Machine-learning estimates, not calculations

ML-predicted r2SCAN+rVV10 run on Pm-3m BaMoO3(110) on Pm-3m Sc3InN(110) finished: interfacial work of separation = 1.94 J/m2
ML-predicted r2SCAN+rVV10 run on Cu(111) on Mo2C(110) (ζ-Fe2N structure) (remark: this method has passed no lab check, and failed one on pairs that react) finished: interfacial work of separation = 3.34 J/m2
ML-predicted r2SCAN+rVV10 run on trigonal Ti6O (0001) with a hexagonal YCu5 (0001) overlayer finished: interfacial work of separation = 4.21 J/m2
ML-predicted r2SCAN+rVV10 run on P63/mmc Ti2AlN(0001) on I4/mmm NbGa3(112) finished: interfacial work of separation = 4.02 J/m2
ML-predicted r2SCAN+rVV10 run on rhombohedral SnSb2Te4 (0001) with a CuAu-type NbIr (101) overlayer (remark: this method failed a lab check: work of separation) finished: interfacial work of separation = 1.59 J/m2
ML-predicted r2SCAN+rVV10 run on monoclinic Ni3Sn4 (001) with a hexagonal VB2 (10-11) overlayer finished: interfacial work of separation = 2.23 J/m2
ML-predicted r2SCAN+rVV10 run on hexagonal NbSe2 (0001) with a tetragonal Mo3B2 (100) overlayer finished: interfacial work of separation = 2.55 J/m2
ML-predicted r2SCAN+rVV10 run on P63/mmc Ru(0001) on P63/mmc Lu(0001) finished: interfacial work of separation = 4.31 J/m2
ML-predicted r2SCAN+rVV10 run on Fm-3m TaN(100) on Fd-3m SrPd2(110) finished: interfacial work of separation = 1.95 J/m2
ML-predicted r2SCAN+rVV10 run on tetragonal Mn2Au (110) with a body-centered cubic Li (111) overlayer finished: interfacial work of separation = 1.91 J/m2
ML-predicted r2SCAN+rVV10 run on cubic ZnAl2O4 (100) with a cubic SrHg (110) overlayer (remark: this method failed a lab check: work of separation) finished: interfacial work of separation = 2.05 J/m2
ML-predicted r2SCAN+rVV10 run on P4/mmm FeNi(001) on Fm-3m ZrN(100) finished: interfacial work of separation = 2.56 J/m2